# Neural-network predictions for known or invented materials (not simulated directly)

| Compound | Symmetry | System | Functional | Remark | Result |
|---|---|---|---|---|---|
| Ca11SnP9 (calcium tin phosphide) | Iba2 | - | ML-hybrid DFT (HSE06) | - | predicted energy gap 0.53 eV |
| CsP12HO26 | P2_1/m | - | ML-r²SCAN+rVV10 | - | shear modulus of elasticity 13.5 GPa |
| Sc(0001) on a WB(112) substrate | - | - | ML-r²SCAN+rVV10 | this method failed a lab check | ideal work of separation 4.22 J m-2 |
| fcc Au | - | Pd as a dilute alloying solute | ML-DFT (r2SCAN) | - | E_sol relative to the pure solute element -0.25 eV |
| TiRu/ZnS(001) | - | - | ML-DFT (r2SCAN) | - | areal energy density of the interface 0.90 J m-2 |
| Ag3Al | Imm2 | - | ML-DFT (r2SCAN) | without LO-TO splitting | highest-frequency Γ mode without LO–TO splitting 256 1/cm |
| BaB2Se6 | Cmce | Cl on Se's site | ML-hybrid DFT (HSE06) | further charges may be stable | donor level (+1/0) above Ev 0.99 eV |
| VSi2Ni3Te4 | I4mm | (112) slab | ML-DFT (r2SCAN) | - | E_surf 0.47 J m-2 |
| amorphous Si55Al22B12Mg11 oxide | - | - | ML-r²SCAN with HSE06's shift | a learned potential made the glass; this method failed a lab check | predicted optical gap E_opt from Tauc extrapolation 6.72 eV |
| intermetallic YPtBe4 | F-43m | - | ML-DFT (r2SCAN) | - | predicted energy gap 0.00 eV |
| V15SbP64 | C2 | - | ML-DFT (r2SCAN) | - | shear modulus of elasticity 62 GPa |
| Rh(100) contact to single-layer Bi2Te3 | - | - | ML-r²SCAN+rVV10 with HSE06 band edges | this method failed a lab check | n-SBH -0.51 eV |
| FeScGaIrO6 | Pc | - | ML-DFT (r2SCAN) | - | hole effective mass 7.9 m_e |
| Co2COF5 | P31m | - | ML-HSE06+D3 | - | predicted energy gap 4.89 eV |
| intermetallic HfPd9Bi2 | P4/mmm | - | ML-DFT (r2SCAN) | - | shear modulus of elasticity 42.9 GPa |
| NaInSi2P4 | I-4 | point defect As_Si | an ML model of the study of a defect (r²SCAN, against HSE06's band edges) | further charges may be stable | defect formation enthalpy at mid-gap EF under the growth conditions most favourable to the defect 1.18 eV |
| Au(001) on ZrSi(210) (FeB structure) | - | - | ML-r²SCAN+rVV10 | this method failed a lab check | ideal work of separation 2.78 J m-2 |
| a-Ga42As20Se11S27 (at.%) | - | - | ML-r²SCAN with HSE06's shift | a learned potential made the glass; this method failed a lab check | predicted optical gap E_opt from Tauc extrapolation 1.61 eV |
| AlGaSb (68.75% Al)–Al0.125Ga0.875As0.3125Sb0.6875 heterointerface, pseudomorphic on GaSb(001) | - | - | ML-HSE06 + spin-orbit coupling | this method failed a lab check | CBM of Al0.125Ga0.875As0.3125Sb0.6875 relative to Al0.6875Ga0.3125Sb -0.68 eV |
| intermetallic Y3U2Ru4 | I4/mmm | - | ML-DFT (PBEsol) | - | resistivity ρ at 300 K 57 μΩ-cm |
| Sr2SnO4 (strontium tin oxide) | Pbam | (010) slab | ML-DFT (r2SCAN) | - | DFT-r2SCAN NH3 adsorption energy -0.99 eV |
| Ta2Ru2SnTe (tantalum ruthenium tin telluride) | I-42d | (101) slab | ML-DFT (r2SCAN) | - | E_surf 2.01 J m-2 |
| a-(SiO2)0.532(ZrO2)0.404(La2O3)0.064 | - | - | ML-r²SCAN+rVV10 | a learned potential made the glass | mass density (ρ) 4.01 g/cm3 |
| FeAlF6 (iron aluminum fluoride) | R-3 | point defect F_i | ML-r²SCAN with HSE06 band edges | further charges may be stable | acceptor level (0/-1) above Ev 3.00 eV |
| SrAg2Sn2Br8 | Pnn2 | - | ML-r²SCAN+rVV10 | - | formation enthalpy -1.03 eV atom⁻¹ |
| intermetallic Ti4AlBi2 | I4/mcm | point defect V_Bi^0, Bi-rich | ML-DFT (r2SCAN) | - | defect formation enthalpy ΔHf 3.09 eV |
| In0.6875Al0.3125As0.6875Sb0.3125–AlAsSb (50% Sb) heterointerface, pseudomorphic on InP(001) | - | - | ML-HSE06 + spin-orbit coupling | this method failed a lab check | VBM of In0.6875Al0.3125As0.6875Sb0.3125 relative to AlAs0.5Sb0.5 0.38 eV |
| intermetallic Mn2Ag | I4/mmm | (301) slab | ML-DFT (r2SCAN) | - | work function φ 4.18 eV |
| I4_1md TaP(001)/R32 Ni3S2(10-11) junction | - | - | ML-r²SCAN+rVV10 | this method failed a lab check | ideal work of separation 3.58 J m-2 |
| MgCdSO | P6422 | Sn on S's site | ML-DD-RSH-CAM | further charges may be stable | donor level (+1/0) above Ev 2.32 eV |
| ordered Ta0.5Nb2.5Rh | P-4m2 | - | ML-DFT (r2SCAN) | - | intraband plasma frequency 3.75 eV |
| amorphous In31Si39Se30 | - | - | ML-r²SCAN+rVV10 | a learned potential made the glass | formation energy per atom -0.20 eV atom⁻¹ |